* AlAsS (Pca21): ML-r2SCAN static k value 11.0
* Y$_{4}$ON (#11), migration of the O interstitial, path: the easiest: ML-r2SCAN on a learned potential's paths activation energy for migration 1.51 eV